Estimated by a model fitted to DFT

surrogate HSE06 hybrid DFT predicts that the Sn–Fe complex (Sn$_\text{La}$–Fe$_\text{i}$) in A-type lanthana has a complex binding energy (isolated defects minus complex) for Sn$_\text{La}^{•}$ + Fe$_\text{i}^{••••}$ → (Sn$_\text{La}$–Fe$_\text{i}$)$^{•••••}$ of 0.22 eV. ML-estimated HSE06 hybrid DFT gives B on In's site next to Sn on In's site in CuAu-I ordered InGaAs2 in P-4m2 (an ordered alloy) a complex binding energy (isolated defects minus complex) for Fermi level in the middle of the gap of -0.05 eV. estimated r2SCAN meta-GGA predicts that O$_\text{i}$ migration in diamond-cubic germanium (doubly negative) has a migration barrier of 1.3 eV. ML-HSE06 hybrid DFT predicts that In on Hf's site next to Si on Hf's site in HfSiO4 in I41/amd (remark: shallow levels aren't counted) has a (3-/2-) charge transition level above the VBM of 5.71 eV. ML-predicted HSE06 hybrid DFT gives the Si–Ta complex (Si$_\text{Ga}$–Ta$_\text{Ga}$) in zincblende gallium arsenide a complex binding energy (isolated defects minus complex) for neutral defects of 0.09 eV. ML-estimated r2SCAN meta-GGA predicts that Br migration by the interstitial mechanism in WSe2 in P63/mmc (bulk 2H, charge -1) has a migration barrier of 1.2 eV. estimated r2SCAN meta-GGA gives Hf$_\text{i}$ migration in 3C-silicon carbide (net charge 0) a migration barrier of 1.6 eV. ML-predicted HSE06 hybrid DFT predicts that the P–Ti complex (P$_\text{Zr}$–Ti$_\text{Zr}$) in baddeleyite (zirconium dioxide) (remark: shallow levels aren't counted) has a (3+/4+) charge transition level above the VBM of 0.08 eV. ML-HSE06 hybrid DFT predicts that the C–C complex (C$_\text{Al}$–C$_\text{i}$) in alpha-aluminum oxide has a complex binding energy (isolated defects minus complex) for C$_\text{Al}$′′′ + C$_\text{i}$′′ → (C$_\text{Al}$–C$_\text{i}$)′′′′′ of 1.87 eV. ML-estimated HSE06 hybrid DFT gives Zr on Ga's site next to interstitial H in zinc-blende GaP in F-43m a complex binding energy (isolated defects minus complex) for neutral defects of 2.04 eV. ML-HSE06 hybrid DFT gives the P–Se complex (P$_\text{Ge}$–Se$_\text{O}$) in alpha-quartz germania in P3$_1$21 (remark: shallow levels aren't counted) a (-/+) charge transition level above the VBM of 4.73 eV. surrogate HSE06 hybrid DFT gives the O–W complex (O$_\text{Hf}$–W$_\text{Hf}$) in monoclinic hafnia (remark: shallow levels aren't counted) a (3-/2-) charge transition level above the VBM of 4.26 eV. surrogate r2SCAN meta-GGA predicts that S$_\text{i}$ migration in zincblende zinc selenide (doubly negative) has a migration barrier of 1.16 eV. surrogate r2SCAN meta-GGA predicts that interstitial vanadium diffusion in bixbyite scandia (singly positive) has a migration barrier of 1.87 eV. estimated HSE06 hybrid DFT predicts that the Cr–H complex (Cr$_\text{i}$–H$_\text{i}$) in 2H-aluminum nitride has a complex binding energy (isolated defects minus complex) for Fermi level at the conduction band minimum of 0.4 eV. ML-HSE06 hybrid DFT predicts that the In–Zn complex (In$_\text{Ga}$–Zn$_\text{Ga}$) in monoclinic gallium(III) oxide has a complex binding energy (isolated defects minus complex) for Fermi level at the host's own trapped hole's level of 0.01 eV. ML-predicted HSE06 hybrid DFT gives the O–Cr complex (O$_\text{N}$–Cr$_\text{i}$) in wurtzite gallium nitride (remark: shallow levels aren't counted) a (2+/3+) charge transition level above the VBM of 0.99 eV. surrogate HSE06 hybrid DFT predicts that Mg on C's site next to vanadium (V, which isn't a vacancy) on C's site in C in Fd-3m has a complex binding energy (isolated defects minus complex) for neutral defects of 4.68 eV. ML-predicted HSE06 hybrid DFT gives the Se–vacancy pair moving on the O sublattice in bixbyite indium(III) oxide (doubly positive) a migration barrier of 2.33 eV. surrogate HSE06 hybrid DFT gives N migration by the vacancy mechanism in SrTiO3 in I4/mcm (tetragonal, on O's site, paired with a vacancy of O, charge -1) a migration barrier of 2.51 eV. surrogate HSE06 hybrid DFT predicts that the K–Ta complex (K$_\text{In}$–Ta$_\text{In}$) in IGZO in P2/m (ordered arrangement of the alloy atoms) has a complex binding energy (isolated defects minus complex) for neutral defects of 5.61 eV. ML-estimated r2SCAN meta-GGA predicts that Nb$_\text{i}$ migration in zincblende aluminum arsenide (doubly positive) has a migration barrier of 1.95 eV. ML-estimated HSE06 hybrid DFT gives the Li–vacancy complex (Li$_\text{B}$–Va$_\text{N}$) in c-boron nitride a complex binding energy (isolated defects minus complex) for Li$_\text{B}$′ + Va$_\text{N}^{•}$ → (Li$_\text{B}$–Va$_\text{N}$)$^{×}$ of 3.78 eV. surrogate HSE06 hybrid DFT predicts that the P–vacancy pair moving on the O sublattice in bixbyite yttria (triply positive) has a migration barrier of 1.94 eV. estimated HSE06 hybrid DFT predicts that the Li–N complex (Li$_\text{Ti}$–N$_\text{O}$) in anatase (titanium dioxide) has a complex binding energy (isolated defects minus complex) for Li$_\text{Ti}$′′′ + N$_\text{O}$′ → (Li$_\text{Ti}$–N$_\text{O}$)′′′′ of -0.5 eV. estimated HSE06 hybrid DFT predicts that Ta migration by the interstitial mechanism in SiGe in F-43m (ordered zinc-blende, charge +4) has a migration barrier of 1.98 eV. ML-predicted r2SCAN meta-GGA predicts that P$_\text{i}$ migration in ordered ferroelectric HZO (triply positive) has a migration barrier of 1.45 eV. estimated r2SCAN meta-GGA gives Ga migration by the vacancy mechanism in BeO in P63mc (wurtzite, on Be's site, paired with a vacancy of Be, charge -1) a migration barrier of 2.05 eV. estimated HSE06 hybrid DFT predicts that the Al–Si complex (Al$_\text{Mo}$–Si$_\text{Mo}$) in molybdenite (molybdenum disulphide) in P6$_3$/mmc has a complex binding energy (isolated defects minus complex) for Al$_\text{Mo}$′ + Si$_\text{Mo}$′ → (Al$_\text{Mo}$–Si$_\text{Mo}$)′′ of 0.27 eV. surrogate r2SCAN meta-GGA predicts that Ag$_\text{i}$ migration in wurtzite zinc oxide (doubly positive) has a migration barrier of 0.58 eV. ML-estimated HSE06 hybrid DFT gives the K–Si complex (K$_\text{Si}$–Si$_\text{O}$) in α-quartz silica in P3$_2$21 (remark: shallow levels aren't counted) a (2-/-) charge transition level above the VBM of 5.76 eV. estimated HSE06 hybrid DFT predicts that Hf$_\text{i}$ migration in cuprite copper(I) oxide (net charge 0) has a migration barrier of 0.85 eV.